Provenance: each value below was estimated by a machine-learned model emulating the named method, and none was calculated or measured. Some random noise has been added.

Estimated HSE06 predicts the defect-defect binding energy for one Ta atom in an interstitial position adjacent to interstitial O in bulk 2H-WSe2 (remark: all defects neutral) to be 2.1 eV.
What does estimated HSE06 give for the pair binding energy (neutral charge states, negative if unbound) of the nearest-neighbour pair of Ag at an interstitial site and As at a site normally held by Ga in Ga2O3? about 0.27 eV.
Next is As substituting for Ga and Sc substituting for Ga in adjacent positions in the GaP lattice, where estimated HSE06 puts the defect-pair binding energy (all species neutral, positive for attraction) at 0.86 eV.
For an extra Ti atom between lattice sites and interstitial W on neighbouring sites in hafnon, HfSiO4, the defect-pair binding energy (all species neutral, positive for attraction) at the estimated HSE06 level of theory is 1.3 eV.
Density functional theory with estimated HSE06 puts the binding energy (energy released when two neutral defects form a neutral pair) for the Ga-on-Cu substitution immediately neighbouring the P_O substitutional defect in Cu2O (Pn-3m) at about 1.4 eV.
The table lists the estimated HSE06 pair stabilization energy (energy saved by combining two neutral defects into a neutral complex) for one Bi atom in place of a host W atom and Cd at a site normally held by W on neighbouring sites in monolayer WSe2 as 1.48 eV.
Turning to the V_O defect in the first coordination shell of the Fe-on-Ge substitution in rutile GeO2, the estimated HSE06 neutral-state binding energy amounts to 2.2 eV.
As for a single Co interstitial as a nearest neighbour of the C-on-Te substitution in zinc-blende CdTe (remark: all defects neutral), the defect-pair binding energy with estimated HSE06 comes out at 3.2 eV.
[estimated HSE06] The pair dissociation energy (energy needed to split the neutral pair into isolated neutral defects) for the Te_S substitutional defect and the Si_Mo substitutional defect side by side in monolayer MoS2 is about 0.81 eV.
The estimated HSE06 functional places the pair binding energy (energy of the isolated neutral defects minus that of the neutral pair) for the C_P substitutional defect in the first coordination shell of the B_Ga substitutional defect in zinc-blende GaP at -0.13 eV.
The estimated HSE06 number for the pair binding energy (energy of the isolated neutral defects minus that of the neutral pair) of the Zn_i defect with the S_i defect as its nearest neighbour in ZnTe (F-43m) is 1.9 eV.
The binding energy (energy released when two neutral defects form a neutral pair) for Cl on the O sublattice as a nearest neighbour of an empty Al lattice site in θ-Al2O3, according to estimated HSE06, is about 7.1 eV.
Applied to Hf occupying one Mg site as a nearest neighbour of Nb substituting for Mg in rock-salt MgO, estimated HSE06 gives the complex binding energy (sum of the two neutral formation energies minus that of the neutral pair) as 2.5 eV.
Using estimated HSE06, we find that the neutral-state binding energy for the Nb_i defect and a single As vacancy in adjacent positions in the AlAs lattice is 2.5 eV.
For a pair of adjacent defects in anatase TiO2 comprising the Mn interstitial and an interstitial Ag atom, the estimated HSE06 neutral-pair binding energy is about 0.29 eV.
Note on a pair of adjacent defects in Al2O3 (R-3c) comprising the Zr interstitial and a single H atom replacing O (remark: all defects neutral): defect-defect binding energy with estimated HSE06 is 2.5 eV.
For a pair of adjacent defects in MgO (Fm-3m) comprising the Cl interstitial and a single Se atom replacing O, the pairing energy (isolated neutral defects minus neutral pair, positive if bound) at the estimated HSE06 level of theory is 0.7 eV.
Based on estimated HSE06, the defect-pair binding energy for the nearest-neighbour configuration of Ti occupying one Cu site and F substituting for O in cuprite Cu2O (remark: all defects neutral) is estimated at about 1.75 eV.
